A fitted model's guesses for known or invented materials

amorphous Al₀.₄₄Ba₀.₂₅Hf₀.₁₈Si₀.₁₃OxNy (N/(N+O) = 0.56) by ML-r2SCAN+rVV10 (remark: a learned potential made the glass) → Young's modulus E 105 GPa